Neural-network predictions for possibly hypothetical materials (not simulated directly):

Compound; Symmetry; Functional; αV/3 at 300 K (r2SCAN) [ppm/°C]
CaCu₃In₂; No. 115; ML-r2SCAN, quasi-harmonic to first order; 18.2